compound & symmetry & system & theory & remark & result \\
\hline
BaO3Ag2 & P6/mmm & - & ML-r2SCAN & - & interband ε2 (3 eV) 2.25 \\
hexagonal GdInO3 & - & missing In atom & ML-HSE06 & further charges may be stable & transition level below conduction band (+1/0) 2.31 eV \\